{"compound": "Hf3SeN2", "space_group": "#71", "system": "(0 1 0) facet", "method": "an ML model of the study of adsorption in HSE06 (starting from r2SCAN's structures)", "HSE06 adsorption energy of N [eV]": -0.8}
{"compound": "ZrCu2", "space_group": "P63/mmc", "system": "(10-10) surface", "method": "ML-RPBE", "Ead of C using RPBE [eV]": 1.4}
{"compound": "CaLaY2Co", "space_group": "#123", "system": "(1 1 2) facet", "method": "ML-RPBE", "Ead of O using RPBE [eV]": -3.0}
{"compound": "Zr6FePt2", "space_group": "#38", "system": "(1 0 0) facet", "method": "an ML model of the study of adsorption in HSE06+D4 (starting from r2SCAN's structures)", "ΔE_ads of N (HSE06-D4) [eV]": -2.9}
{"compound": "Sc6Ga5Sb", "space_group": "#65", "system": "(0 1 0) facet", "method": "ML-DFT-r2SCAN", "E_ads(O) from r2SCAN [eV]": -2.1}
{"compound": "Co2Ag2ZnSi6", "space_group": "#160", "system": "(0001) facet", "method": "ML-DFT-r2SCAN", "E_ads(S) from r2SCAN [eV]": -0.5}
{"compound": "Sn3Bi24CuTe20Se5Ti3", "space_group": "#8", "system": "(0 0 1) facet", "method": "ML-RPBE", "Ead of N using RPBE [eV]": 1.1}
{"compound": "Fe3Zn13", "space_group": "#38", "system": "(1 1 1) facet", "method": "ML-RPBE", "Ead of N using RPBE [eV]": 0.2}
{"compound": "Ti3Te", "space_group": "#223", "system": "(1 0 0) facet", "method": "ML-RPBE", "Ead of N using RPBE [eV]": -2.9}
{"compound": "TaPdB", "space_group": "Pmma", "system": "(311) surface", "method": "ML-RPBE", "Ead of H using RPBE [eV]": -0.7}
{"compound": "CrB", "space_group": "#141", "system": "(1 1 2) facet", "method": "an ML model of the study of adsorption in HSE06+D4 (starting from r2SCAN's structures)", "NH3 adsorption energy (HSE06+D4) [eV]": -1.2}
{"compound": "Th7Ru3", "space_group": "#186", "system": "(10-10) facet", "method": "ML-DFT-r2SCAN", "E_ads(S) from r2SCAN [eV]": -3.7}